These calculated values have been blurred a little, so none is exact

| compound | symmetry | case | theory | migration enthalpy (within the (0 0 1) plane) [eV] |
|---|---|---|---|---|
| SiC | P63mc | interstitial Au atoms, q = +1, 4H | approximate HSE06 | 0.65 |